formula	symmetry	case	functional	remark	result
tetragonal MgGeAs2(100)/hexagonal MoSe2(0001) heterostructure	-	-	ML-r2SCAN+rVV10 with HSE06 band edges	-	valence-band offset (film minus the substrate) 0.43 eV
KZnGaSi3Sb2Se	P3m1	-	ML-r2SCAN	-	E_f -0.32 eV/atom
amorphous Si52Y48 oxynitride with 40% N	-	-	ML-HSE06	a learned potential made the glass	estimated Eg including tail states 4.24 eV
C13H13BrO3S	P-1	-	ML-r2SCAN+rVV10	-	effective mass (holes) 9.2 mₑ
Y3GaRh8	R3m	Ga and Y on each other's sites, charge: 0	ML-r2SCAN	-	ΔE for site exchange of a nearby atom pair 1.13 eV
Ca35Ga15FePt	P4mm	-	ML-r2SCAN	-	estimated band gap Eg 0.00 eV
hafnium tetrafluoride	I41/amd	(101) face, from the bulk band edges	ML-r2SCAN	-	ionisation energy 10.67 eV
magnesium indium telluride	Fd-3m	(311) face	ML-r2SCAN	-	Ead of F using r²SCAN -0.63 eV
K2Li2BeNiAs2S2	Pmma	neutral point defect v_S, under sulfur-rich conditions	ML-r2SCAN	-	formation enthalpy 4.76 eV
BaGaSi5O2N7	P1	-	ML-HSE06	-	estimated band gap Eg 5.19 eV
amorphous Zr51Al34Hf15 oxide	-	-	ML-r2SCAN+rVV10	a learned potential made the glass	elastic modulus 146 GPa
a-ZrO2 covered by Tc3Ru, with 7 O/nm² at the interface	-	-	ML-r2SCAN	a learned potential made the glass	unrelaxed interfacial separation energy per unit area 2.60 J/m²
Sm3Ti2MnGe3	I4/mmm	-	ML-r2SCAN	-	shear elastic modulus 52 GPa
hexagonal Mo2GaC(0001)/tetragonal InGaAs2(100) [zincblende (110)] interface	-	-	ML-r2SCAN+rVV10 with HSE06 band edges	this method failed a lab check	electron barrier height -0.20 eV
1L-Bi2Se3/Co(10-10)	-	-	ML-r2SCAN+rVV10 with HSE06 band edges	this method failed a lab check	electron barrier height -0.58 eV
Bi0.48C0.36N0.09H0.07 glass (mass density 2.078 g cm⁻³)	-	-	ML-r2SCAN+rVV10	a learned potential made the glass	ΔE_form 0.11 eV/atom
Si0.49B0.32Na0.19O1.555 glass	-	-	ML-r2SCAN+rVV10	a learned potential made the glass	dens. 2.17 g/cm3
LaPdGe	I4/m	-	ML-r2SCAN	-	estimated band gap Eg 0.00 eV
Y14MgAl	P4/mmm	-	ML-r2SCAN	-	E_f -0.01 eV/atom
Mg0.56Al0.2Ti0.17La0.07O1.305 glass	-	-	an ML model of a learned potential	-	dens. 3.62 g/cm3
bcc chromium	-	single ruthenium impurity atom	ML-r2SCAN	-	solution energy referenced to the solute's elemental chemical potential 0.41 eV
Na6Ni3P46	Pm-3	-	ML-HSE06	-	estimated band gap Eg 1.44 eV
Fe3LiPd4	Pmma	-	ML-r2SCAN	-	plasma frequency 5.07 eV
Y3GaO6	Cmc21	point defect v_Y	ML-HSE06	further charges may be stable	acceptor level (0/-1) above Ev 1.50 eV
GaFe15Tc3Ge5Au2	P1	(001) face	ML-r2SCAN	-	work function Φ 4.57 eV
Mg8Ga3Sn2	Cmmm	-	ML-r2SCAN	-	estimated band gap Eg 0.00 eV
Al3Te4	Cmmm	-	ML-PBEsol	-	electrical resistivity at 300 K 37.4 uOhm cm
tetragonal TiAlN2(001) [rock salt (100)]/cubic ZnAl2S4(100) interface	-	-	ML-r2SCAN+rVV10 with HSE06 band edges	this method failed a lab check	electron barrier height 0.78 eV
amorphous SiO2–HfO2 dielectric stack incorporating a layer of Ta–Rb–O with cation fractions of 75% Ta and 25% Rb	-	-	ML-r2SCAN	a learned potential made the glass; this method failed a lab check; the HfO2 is largely crystalline	Vt shift -0.809 V
Eu2VHfO6	P21/c	-	ML-r2SCAN	without LO-TO splitting	ω_max(Γ) 692 cm-1
β-Al0.5In0.25Ga1.25O3/β-(AlxIn1−x)2O3 (x = 0.75) heterostructure grown on β-Al0.5In0.25Ga1.25O3(001)	-	-	an ML model of a dielectric-dependent hybrid + spin-orbit coupling	this method failed a lab check	valence-band offset (first layer minus the second layer) 0.36 eV
Co3O4Ir2Pd6	I4/mmm	(001) face	an ML model of the study of adsorption in HSE06 (starting from r2SCAN's structures)	-	DFT-HSE06 adsorption energy of atomic oxygen 2.26 eV